Zn2SSe [Cm], S on Zn's site; ML-HSE06 (remark: further charges may be stable); (+/0) level relative to the valence band maximum: 0.5 eV
amorphous Ge0.67Al0.33O1.245N0.393; ML-r²SCAN (remark: a learned potential made the glass); ΔE_form: -2.0 eV per atom
amorphous Si40Ta33Mg27 oxynitride with 53% N; ML-r2SCAN+rVV10 (remark: a learned potential made the glass); per-atom formation energy: -2.0 eV per atom
monoclinic Ti6Ga2AsN4 (010) surface [P2/m]; an ML model of the study of adsorption in HSE06+D4 (starting from r2SCAN's structures); oxygen adsorption energy E_ads at the HSE06-D4 level: -1.1 eV
rhombohedral Li6US6 [R-3m]; ML-r²SCAN; mh: 1.7 m_e
orthorhombic SrLaAgSeS2 [Cmcm]; ML-r2SCAN+rVV10; mh: 1.3 m_e
orthorhombic Ca10As2S7 [Cmc21], neutral Ca monovacancy, at the Ca-rich extreme; ML-r2SCAN+rVV10; defect formation energy: 3.7 eV
Fm-3m Pt(100) on I-42d ZnSnSb2(100); ML-r2SCAN+rVV10 with HSE06 band edges (remark: this method failed a lab check); n-type Schottky barrier: 0.4 eV
InAs/Al0.375Ga0.625As0.375Sb0.625 on In0.875Al0.125As(001); ML-HSE06+SOC (remark: this method failed a lab check); VBM of InAs relative to Al0.375Ga0.625As0.375Sb0.625: -0.3 eV
RuO2(100) (P42/mnm) contact to CaPtO3(011) (Cmcm); ML-r2SCAN+rVV10 with HSE06 band edges (remark: this method failed a lab check); n-type Schottky barrier: 2.0 eV
LaBO2Se [Cmc21], Si on B's site; ML-HSE06 (remark: further charges may be stable); (0/-) level relative to the valence band maximum: 1.6 eV
Si1−xGex (x = 0.5)/Si1−xGex (x = 0.71875) interface, pseudomorphic on Ge(001); ML-HSE06+SOC (remark: this method failed a lab check); CBM of Si0.28125Ge0.71875 relative to Si0.5Ge0.5: 0.2 eV
tetragonal Ga6HfNb [I4/mmm]; ML-r²SCAN; E_form: -0.3 eV per atom
tetragonal La2ZrN3 [I4/mmm]; ML-r²SCAN; rigidity modulus: 84 GPa
tetragonal Li2TiCl4 [I-42d]; ML-HSE06; high-frequency dielectric constant ε∞: 2.9
orthorhombic AuTi4N2In [Amm2]; ML-r²SCAN; E_form: -1.2 eV per atom
crystalline Ti3V/amorphous Al2O3 stack; ML-r²SCAN (remark: a learned potential made the glass); work of separation W_sep without relaxation: 4.3 J m-2
NbN(100) contact to monolayer MoSe2; ML-r2SCAN+rVV10; ideal work of separation (unrelaxed): 1.1 J m-2
SnSe2(0001) (P-3m1)/SiGe(110) (F-43m); ML-r2SCAN+rVV10 with HSE06 band edges; VBM of SnSe2 relative to SiGe: -0.6 eV
TiZn2Ge [P4/mmm], (101) surface; ML-PBEsol; vacuum work function: 4.2 eV
amorphous (HfO2)0.853(SiO2)0.132(Nb2O5)0.015; ML-r2SCAN with HSE06's shift (remark: a learned potential made the glass; this method failed a lab check); estimated optical band gap Eg from the Tauc plot: 4.9 eV
orthorhombic ordered Cs1.5Rb1.5ZnPb4 [C2221]; ML-r²SCAN (remark: without LO-TO splitting); maximum zone-center phonon frequency (no LO-TO splitting): 183 cm-1
ScAg–InGaP2(110) interface; ML-r²SCAN; interfacial energy: -1.3 J m-2
triclinic C18H12HgF6 [P-1]; ML-r2SCAN+rVV10; estimated energy gap: 3.2 eV